{"compound": "cubic CdS", "space_group": "F4̄3m", "system": "S self-interstitial (Sᵢ), under the most favorable growth conditions for the defect", "method": "ML-r2SCAN with HSE06 band edges", "remark": "further charges may be stable", "formation energy ΔEf with the Fermi level at the center of the bandgap [eV]": 1.56}
{"compound": "BiNaSe3", "space_group": "R-3", "method": "ML-r2SCAN+rVV10", "remark": "without LO-TO splitting", "highest phonon wavenumber at q = 0 (without LO–TO splitting) [cm⁻¹]": 214}